# Neural-network predictions for materials that may not exist

B<sub>2</sub>S<sub>4</sub>W (R-3m, #166) by ML-r2SCAN meta-GGA => electronic part of the relative permittivity at the r²SCAN level 8.6
largely disordered NiHf gate electrode on a-HfO<sub>2</sub> by ML-r2SCAN meta-GGA (remark: a learned potential made the glass; this method failed a lab check) => effective metal work function 3.60 eV
As<sub>2</sub>Ge<sub>9</sub>P<sub>4</sub>S<sub>6</sub>Se<sub>3</sub> (P2<sub>1</sub>, #4) by ML-HSE06 hybrid DFT => predicted bandgap 1.91 eV
C<sub>3</sub>Cs<sub>2</sub>O<sub>9</sub>Sr<sub>2</sub> (I2<sub>1</sub>3, #199) by ML-HSE06 hybrid DFT => predicted bandgap 6.49 eV
BGaGeO<sub>5</sub> (C2/m, #12) by ML-r2SCAN meta-GGA => electron effective mass m* 0.39 m₀
As<sub>6</sub>CsNaSi<sub>6</sub> (P2<sub>1</sub>/m, #11) by ML-DD-r2SCANH with spin-orbit coupling => predicted bandgap 1.99 eV
P-3m1 Sc2C(01-11) on Imm2 SrSi6N8(100) by ML-r2SCAN+rVV10 with HSE06 band edges (remark: this method failed a lab check) => barrier height Φ<sub>Bn</sub> 1.42 eV
InAlAs<sub>2</sub>(110)–MoP interface by ML-r2SCAN with HSE06 band edges (remark: this method failed a lab check) => barrier height Φ<sub>Bn</sub> 0.49 eV